Predictions of a model fitted to DFT for materials that may not exist.

1. Ba3Pt7Au8 (space group P-62m): ML-r²SCAN C_abs/V of a small sphere in water (700–1350 nm) 4.90 μm²/μm³
2. Ba2Pt3P (space group Fmmm): ML-r²SCAN C_abs/V of a small sphere in water (700–1350 nm) 5.79 μm²/μm³
3. Y4Po3O (space group Cmmm): ML-r²SCAN+rVV10 C_abs/V of a small sphere in water (700–1350 nm) 10.8 μm²/μm³
4. Sc3IrPd2 (space group Cmmm): ML-r²SCAN C_abs/V of a small sphere in water (700–1350 nm) 6.47 μm²/μm³
5. ScNb4Cr5 (space group P4/mmm): ML-r²SCAN C_abs/V of a small sphere in water (700–1350 nm) 5.08 μm²/μm³
6. Y2Pd3Al4 (space group Cmce): ML-r²SCAN C_abs/V of a small sphere in water (700–1350 nm) 4.78 μm²/μm³
7. YRh (space group C2/m): ML-r²SCAN C_abs/V of a small sphere in water (700–1350 nm) 4.92 μm²/μm³
8. Ag2TaS4 (space group I4/m): ML-r²SCAN+rVV10 C_abs/V of a small sphere in water (700–1350 nm) 9.2 μm²/μm³
9. Lu3Sc5Cu8Sn5 (space group P4/mmm): ML-r²SCAN C_abs/V of a small sphere in water (700–1350 nm) 5.39 μm²/μm³
10. CaAgTe2Zn (space group I-4m2): ML-r²SCAN C_abs/V of a small sphere in water (700–1350 nm) 8.33 μm²/μm³
11. Cr2Cu3V2 (space group P-1): ML-r²SCAN C_abs/V of a small sphere in water (700–1350 nm) 3.98 μm²/μm³
12. Y3HoBi8Rh4 (space group P4/nmm): ML-r²SCAN+rVV10 C_abs/V of a small sphere in water (700–1350 nm) 5.12 μm²/μm³
13. Fe5Cu10Ru3Pt12 (space group P4/mmm): ML-r²SCAN C_abs/V of a small sphere in water (700–1350 nm) 2.99 μm²/μm³
14. La2P7Os9Ru3 (space group P-43m): ML-r²SCAN C_abs/V of a small sphere in water (700–1350 nm) 4.58 μm²/μm³
15. Y8MgAgRh3 (space group I4/mmm): ML-r²SCAN C_abs/V of a small sphere in water (700–1350 nm) 6.48 μm²/μm³
16. TiMnAlRh3 (space group P-4m2): ML-r²SCAN C_abs/V of a small sphere in water (700–1350 nm) 3.85 μm²/μm³
17. Y2Ta2V2Sn4Rh13 (space group Pc): ML-r²SCAN C_abs/V of a small sphere in water (700–1350 nm) 3.66 μm²/μm³
18. Sc6In2BiTe3 (space group C2/m): ML-r²SCAN C_abs/V of a small sphere in water (700–1350 nm) 7.00 μm²/μm³
19. ThIrAs2 (space group Cmcm): ML-r²SCAN C_abs/V of a small sphere in water (700–1350 nm) 5.69 μm²/μm³
20. HfFeY (space group Imma): ML-r²SCAN C_abs/V of a small sphere in water (700–1350 nm) 4.97 μm²/μm³
21. Li4La3As4 (space group Immm): ML-r²SCAN C_abs/V of a small sphere in water (700–1350 nm) 4.84 μm²/μm³
22. Ti3NiGa2 (space group Ia-3): ML-r²SCAN C_abs/V of a small sphere in water (700–1350 nm) 4.96 μm²/μm³
23. Pd5Ag2Sn2 (space group C2/m): ML-r²SCAN C_abs/V of a small sphere in water (700–1350 nm) 5.03 μm²/μm³
24. CaLaZr2Ge2 (space group P-4m2): ML-r²SCAN C_abs/V of a small sphere in water (700–1350 nm) 5.36 μm²/μm³
25. La4Ag2GaAl (space group R-3m): ML-r²SCAN C_abs/V of a small sphere in water (700–1350 nm) 5.32 μm²/μm³
26. CaRhTe2 (space group Cmmm): ML-r²SCAN+rVV10 C_abs/V of a small sphere in water (700–1350 nm) 7.61 μm²/μm³
27. SrZnMgGe2 (space group Imm2): ML-r²SCAN C_abs/V of a small sphere in water (700–1350 nm) 5.13 μm²/μm³
28. Y6Zr3Al28Ir9 (space group P4/mmm): ML-r²SCAN C_abs/V of a small sphere in water (700–1350 nm) 5.03 μm²/μm³
29. Sn2Cu3GaP4 (space group P-4m2): ML-r²SCAN C_abs/V of a small sphere in water (700–1350 nm) 5.34 μm²/μm³
30. Sc13Co3Cu2Te6 (space group Pm): ML-r²SCAN+rVV10 C_abs/V of a small sphere in water (700–1350 nm) 6.35 μm²/μm³
31. SrZnSn2Rh6Au (space group Cmmm): ML-r²SCAN C_abs/V of a small sphere in water (700–1350 nm) 5.04 μm²/μm³
32. Sr2GdPtNi6 (space group Fm-3m): ML-r²SCAN C_abs/V of a small sphere in water (700–1350 nm) 4.93 μm²/μm³